| Compound | Functional | Interface energy [J/m²] |
|---|---|---|
| aluminum phosphide (001) contacted by zirconium nitride | ML-r²SCAN | 1.46 |
| cadmium telluride (110) contacted by V3Ge | ML-r²SCAN | 1.23 |
| gallium arsenide (110) contacted by TiPt3 | ML-r²SCAN | 0.76 |
| Ga2AsP(001) contacted by tantalum diboride | ML-r²SCAN | 1.21 |
| zinc telluride (110) contacted by zirconium tritelluride | ML-r²SCAN | 0.53 |
| gallium antimonide (110) contacted by Y3Si5 | ML-r²SCAN | 0.10 |
| YPd3 on CdSe(000-1) | ML-r²SCAN | 0.08 |
| gallium arsenide (001) contacted by lead | ML-r²SCAN | 0.59 |
| gallium phosphide (001) contacted by palladium monogermanide | ML-r²SCAN | 0.96 |
| InGaAs2(001) contacted by palladium diarsenide | ML-r²SCAN | 0.91 |
| H-terminated diamond(110) contacted by AuIn2 | ML-r²SCAN | -0.26 |
| AlGaN2(000-1) contacted by vanadium digermanide | ML-r²SCAN | 2.01 |